However they are worded, all statements below give machine-learned estimates of the named method's results, not calculations or measurements. Some random noise has been added.

The table lists the ML-HSE06 binding energy (neutral pair relative to its separate neutral parts, positive if bound) for the first-neighbour pair formed by the Mg_Hf substitutional defect and N occupying one O site in polar orthorhombic HfO2 as about 0.38 eV.
Going by ML-HSE06, the binding energy (neutral pair relative to its separate neutral parts, positive if bound) for the C_i defect taken up by a vacant O site in HfSiO4 should be 5.23 eV.
In the case of interstitial Fe and Ge occupying one B site in adjacent positions in the zinc-blende BAs lattice, the pair binding strength (energy by which the neutral pair lies below its separate neutral constituents) from ML-HSE06 is 0.4 eV.
If ML-HSE06 is used for Se occupying one As site with an extra Pd atom between lattice sites as its nearest neighbour in AlAs (F-43m), the resulting pairing energy (isolated neutral defects minus neutral pair, positive if bound) is 0.1 eV.
Modelling Se at a site normally held by O and the Au interstitial in adjacent positions in the anatase TiO2 lattice with ML-HSE06, one finds that the binding energy (neutral pair relative to its separate neutral parts, positive if bound) is 0.87 eV.
As for the nearest-neighbour configuration of the Zr_Sn substitutional defect and an interstitial Zr atom in SnO (P4/nmm), the neutral-pair binding energy (positive when the pair is more stable than its separate neutral parts) with ML-HSE06 comes out at -0.6 eV.
The neutral-state binding energy obtained with ML-HSE06 for an interstitial Nb atom directly beside the N_O substitutional defect in InGaZnO4 is 3.60 eV.
